Estimates, from a fitted model

props['Cd$_{2}$Pr$_{3}$Nb$_{3}$O$_{14}$ (R-3m)']['ML-estimated lattice parameter a'] = '5.275 Angstrom'